Output of a DFT surrogate for possibly hypothetical materials

CrP4O11 [Cm, #8] by ML-r2SCAN+U → estimated band gap Eg 2.13 eV
CsMgPuS3 [Cmcm, #63] by ML-HSE06 hybrid DFT → estimated band gap Eg 2.37 eV
C15H13KN2OS2 [P-1] by ML-r2SCAN meta-GGA → hole eff. mass 10.4 m0
F-43m BAs(110) on Pnma Pd3B(001) by ML-r2SCAN+rVV10 (remark: this method failed a lab check) → ideal work of separation (W_sep) 2.29 J/m2
largely disordered AuTi gate on a-Al2O3 by ML-r2SCAN meta-GGA (remark: a learned potential made the glass) → unrelaxed W_sep 2.68 J/m2
AlGaN2(0001)–RhSi interface by ML-r2SCAN with HSE06 band edges (remark: this method failed a lab check) → Schottky barrier Φn 1.55 eV
bilayer MnCoTe4 by ML-r2SCAN+rVV10 (remark: this method failed a lab check) → work of adhesion (Wad) 0.512 J/m2
W2SiTe4 [P21/c, #14], temperature: 300 by ML-r2SCAN+rVV10 → direction-averaged phonon thermal conductivity of the isotopically pure crystal at room temperature from the Boltzmann transport equation with r2SCAN 15.2 W m-1 K-1
Mg2PdHf3 [Cm, #8] by ML-r2SCAN meta-GGA → modulus of elasticity in shear 38.5 GPa
PrCdBi [Cmcm, #63] by ML-r2SCAN+rVV10, quasi-harmonic to first order → mean linear thermal expansion coefficient at room temperature from r2SCAN 14.9 ppm/K
Pb3Zn on amorphous ZrO2 by ML-r2SCAN meta-GGA (remark: a learned potential made the glass) → unrelaxed W_sep 0.29 J/m2
iodine in copper at 450 K by ML-r2SCAN meta-GGA → ΔG_seg at grain boundaries -1.31 eV
Sr3Lu4GeO11 [R32, #155] by ML-r2SCAN meta-GGA → modulus of elasticity in shear 58 GPa
U3Si3Pd2Pt4 [P4/mmm, #123], (001) slab by an ML model of the study of adsorption in HSE06 (starting from r2SCAN's structures) → energy of hydrogen adsorption with the Heyd–Scuseria–Ernzerhof (HSE06) functional -0.33 eV
LaInSe3 [P-62m, #189], In antisite on the La site by ML-r2SCAN+rVV10 with HSE06 band edges (remark: further charges may be stable) → trap level Et − Ev (0/1+) 0.17 eV
Li2MnTiO4 [Pm, #6] by ML-r2SCAN+U → hole eff. mass 5.6 m0
Eu2Pa2O7 [Fd-3m, #227], neutral O vacancy, O-rich limit by ML-r2SCAN meta-GGA → formation enthalpy 5.76 eV
Ra3Rh2H12 [P-3m1, #164] by ML-r2SCAN meta-GGA → hole eff. mass 10.3 m0
glassy 91ZrO2–9PbO (mol%) by ML-r2SCAN+rVV10 (remark: a learned potential made the glass) → material density 5.80 g/cm³
Cu4HfSe4 [I-42m, #121] by ML-r2SCAN and r2SCAN+rVV10 → total (electronic + ionic) dielectric constant 9.2
Mn2Be2B4Pt3 [Cmme, #67], (001) slab by an ML model of the study of adsorption in HSE06 (starting from r2SCAN's structures) → adsorption energy E_ads of NH3 calculated with the HSE06 hybrid functional -1.11 eV
Tl2ZrF6 [R-3m], (01-12) surface by ML-r2SCAN meta-GGA → ionization potential 7.47 eV
Ba2In2O5 [C2/c, #15] by ML-HSE06 hybrid DFT → estimated band gap Eg 2.36 eV
tetragonal TaAs(101)/cubic BAs(111)B, lattice match 3 by ML-r2SCAN+rVV10 with HSE06 band edges (remark: this method failed a lab check) → Schottky barrier Φn 1.28 eV